Mn3Fe9Mo4C4 (space group I4/mcm, no. 140), (211) face
functional: ML-DFT (r2SCAN)
workfunction: 4.22 eV